Surrogate-model predictions for known or invented materials (not calculations).

## glassy Al19.8Si10.6Hf6.2O63.4
ML-r2SCAN+rVV10 results
remark: a learned potential made the glass
mass density ρm: 4.11 g cm⁻³

## amorphous Co80Fe12Y8
ML-r²SCAN results
remark: a learned potential made the glass
mass density ρm: 8.11 g cm⁻³

## glassy Hf22.6Pb10.9Ta2.9O63.5
ML-r2SCAN+rVV10 results
remark: a learned potential made the glass
mass density ρm: 8.91 g cm⁻³

## a-CoNbTaC (atomic ratio Co:Nb:Ta:C = 78:8:6:8)
ML-r²SCAN results
remark: a learned potential made the glass
mass density ρm: 9.48 g cm⁻³

## amorphous Ge17Si3Se41Te39
ML-r2SCAN+rVV10 results
remark: a learned potential made the glass
mass density ρm: 4.76 g cm⁻³

## melt-quenched amorphous iron-cobalt-tantalum-boron (38 at.% Fe, 21 at.% Co, 8 at.% Ta and 33 at.% B)
ML-r²SCAN results
remark: a learned potential made the glass
mass density ρm: 8.70 g cm⁻³

## glassy Ta20.1Ge8.7Si1.2O70
ML-r2SCAN+rVV10 results
remark: a learned potential made the glass
mass density ρm: 6.31 g cm⁻³

## glassy Al28.2La6.9Ta3.5O61.4
ML-r2SCAN+rVV10 results
remark: a learned potential made the glass
mass density ρm: 4.52 g cm⁻³

## amorphous P70Si30 oxide
ML-r2SCAN+rVV10 results
remark: a learned potential made the glass
mass density ρm: 2.46 g cm⁻³

## glassy In23.7B21O32.1N23.2
ML-r2SCAN+rVV10 results
remark: a learned potential made the glass
mass density ρm: 5.16 g cm⁻³

## glassy Zn17.9Al16.6In5.7Ga3.5O56.4
ML-r2SCAN+rVV10 results
remark: a learned potential made the glass
mass density ρm: 4.72 g cm⁻³

## glassy Sn28.5In5.8O65.7
ML-r2SCAN+rVV10 results
remark: a learned potential made the glass
mass density ρm: 6.64 g cm⁻³

## glassy Si19.5Y10Hf7.4O51.8N11.4
ML-r2SCAN+rVV10 results
remark: a learned potential made the glass
mass density ρm: 4.77 g cm⁻³

## glassy Hf24.5Al15O38.1N22.4
ML-r2SCAN+rVV10 results
remark: a learned potential made the glass
mass density ρm: 7.86 g cm⁻³

## glassy Al39.1Hf5.3O27.8N27.8
ML-r2SCAN+rVV10 results
remark: a learned potential made the glass
mass density ρm: 4.20 g cm⁻³

## amorphous Si52Pd20Ba17La11 oxide
ML-r2SCAN+rVV10 results
remark: a learned potential made the glass
mass density ρm: 4.16 g cm⁻³

## glassy Ga14.5Al14.5Zn13.7O57.3
ML-r2SCAN+rVV10 results
remark: a learned potential made the glass
mass density ρm: 4.50 g cm⁻³

## glassy AgTeS (atomic ratio Ag:Te:S = 8:40:52)
ML-r2SCAN+rVV10 results
remark: a learned potential made the glass
mass density ρm: 4.52 g cm⁻³

## glassy Ta24Al4.3Y2.1O69.6
ML-r2SCAN+rVV10 results
remark: a learned potential made the glass
mass density ρm: 7.00 g cm⁻³

## glassy Al19.9Zr12.4Y5.3O62.5
ML-r2SCAN+rVV10 results
remark: a learned potential made the glass
mass density ρm: 4.36 g cm⁻³

## amorphous Ba47La24Sb22Nb7 oxide
ML-r2SCAN+rVV10 results
remark: a learned potential made the glass
mass density ρm: 5.51 g cm⁻³

## glassy GaAsPSe (atomic ratio Ga:As:P:Se = 20:17:16:47)
ML-r2SCAN+rVV10 results
remark: a learned potential made the glass
mass density ρm: 4.33 g cm⁻³

## a-NiCoSi (atomic ratio Ni:Co:Si = 55:24:21)
ML-r²SCAN results
remark: a learned potential made the glass
mass density ρm: 8.02 g cm⁻³

## a-CoCdCuSi (atomic ratio Co:Cd:Cu:Si = 54:9:9:28)
ML-r²SCAN results
remark: a learned potential made the glass
mass density ρm: 7.57 g cm⁻³

## glassy SbTeSe (atomic ratio Sb:Te:Se = 65:23:12)
ML-r2SCAN+rVV10 results
remark: a learned potential made the glass
mass density ρm: 5.96 g cm⁻³

## amorphous Ta77Zr14Si9 oxide
ML-r2SCAN+rVV10 results
remark: a learned potential made the glass
mass density ρm: 6.82 g cm⁻³

## amorphous Ag45Zr19Sn18Zn18 oxide
ML-r2SCAN+rVV10 results
remark: a learned potential made the glass
mass density ρm: 6.67 g cm⁻³

## glassy Si18.3La11.3Zr7O55.2N8.2
ML-r2SCAN+rVV10 results
remark: a learned potential made the glass
mass density ρm: 4.48 g cm⁻³

## amorphous In52Sn23W13Si12 oxide
ML-r2SCAN+rVV10 results
remark: a learned potential made the glass
mass density ρm: 6.34 g cm⁻³

## glassy Si24.7Zr8.7O66.7
ML-r2SCAN+rVV10 results
remark: a learned potential made the glass
mass density ρm: 2.91 g cm⁻³

## glassy In21Zn19.2Mg4.5O55.3
ML-r2SCAN+rVV10 results
remark: a learned potential made the glass
mass density ρm: 6.10 g cm⁻³

## amorphous Nb86Al14 oxide
ML-r2SCAN+rVV10 results
remark: a learned potential made the glass
mass density ρm: 4.06 g cm⁻³